These calculated values have been blurred a little, so none is exact

A-La2O3, complex of a vacant oxygen site and a nitrogen atom occupying an oxygen lattice site by approximate HSE06 (remark: a level of N_O–v_O may be missing) => complex binding energy (N_O^{1-} + Va_O^{2+} ⇌ (N_O–Va_O)^{1+}, energy cost of separating the pair) 0.49 eV
Ga2O3 [C2/m], Ti migration by the interstitial mechanism, β-phase, charge +4 by approximate r2SCAN => energy barrier for migration along [0 0 1] 0.97 eV
Ge, complex of a substitutional antimony dopant and a substitutional indium dopant by approximate HSE06 => complex binding energy (neutral defects, energy cost of separating the pair) 1.17 eV
Si, complex of a substitutional tellurium dopant and a substitutional tellurium dopant by approximate HSE06 => complex binding energy (Te_Si^{1+} + Te_Si^{1+} ⇌ (Te_Si–Te_Si)^{2+}, energy cost of separating the pair) 0.99 eV